Approximate values from a learned model for known or invented materials.

ML-r²SCAN+rVV10 run on KGaBr4 [P3m1] finished: predicted dE_g/d ln V = 0.84 eV
ML-r²SCAN+U run on Ca2LaYGa2Sn2O12 [P21] finished: predicted dE_g/d ln V = -9.61 eV
ML-r²SCAN+U+rVV10 run on ordered Na0.5Li0.5MnF3 [R3] finished: predicted dE_g/d ln V = -0.15 eV
ML-r²SCAN+rVV10 run on Sr6Hf2ZrS12 [P21/m] finished: predicted dE_g/d ln V = 2.14 eV
ML-r²SCAN+rVV10 run on MnCdTe4 [P21/c] finished: predicted dE_g/d ln V = 3.94 eV
ML-DFT (r2SCAN) run on La4Y2S9 [P-3c1] finished: predicted dE_g/d ln V = 0.28 eV
ML-DFT (r2SCAN) run on TlMoO4F [Pm] finished: predicted dE_g/d ln V = -1.70 eV
ML-DFT (r2SCAN) run on YbNaP4O12 [P21] finished: predicted dE_g/d ln V = -1.13 eV
ML-DFT (r2SCAN) run on VAlY3S7 [P63] finished: predicted dE_g/d ln V = 0.86 eV
ML-DFT (r2SCAN) run on Na3SbTe4 [P-421c] finished: predicted dE_g/d ln V = 2.63 eV
ML-r²SCAN+rVV10 run on Ba3RaP4S16 [C2/c] finished: predicted dE_g/d ln V = 1.04 eV
ML-DFT (r2SCAN) run on IrMgRa3O6 [R-3c] finished: predicted dE_g/d ln V = 0.82 eV
ML-DFT (r2SCAN) run on CuHAsO4 [P4bm] finished: predicted dE_g/d ln V = 0.80 eV
ML-r²SCAN+rVV10 run on Be2Ti2Sc4Te3N6 [Pnma] finished: predicted dE_g/d ln V = 0.48 eV
ML-DFT (r2SCAN) run on Ir2BeSe4 [Fd-3m] finished: predicted dE_g/d ln V = -0.46 eV
ML-DFT (r2SCAN) run on TiNiBa2O6 [R3m] finished: predicted dE_g/d ln V = -1.83 eV
ML-DFT (r2SCAN) run on sodium hexafluoroantimonate [Fm-3m] finished: predicted dE_g/d ln V = -1.34 eV
ML-DFT (r2SCAN) run on CuLaTe2 [R-3m] finished: predicted dE_g/d ln V = 3.11 eV
ML-r²SCAN+rVV10 run on C4Ag4O6Ge [P212121] finished: predicted dE_g/d ln V = 0.87 eV
ML-r²SCAN+rVV10 run on Mo4H16Cl2CuCd4O8 [P-1] finished: predicted dE_g/d ln V = 0.18 eV
ML-DFT (r2SCAN) run on VKH2SO3 [Pbcm] finished: predicted dE_g/d ln V = 0.30 eV
ML-DFT (r2SCAN) run on Mg2BaSi2O7 [Pmn21] finished: predicted dE_g/d ln V = -5.31 eV
ML-r²SCAN+U run on vanadium(II) fluoride [Pmn21] finished: predicted dE_g/d ln V = -1.49 eV
ML-r²SCAN+rVV10 run on KCaHgCl5 [C2/c] finished: predicted dE_g/d ln V = 0.42 eV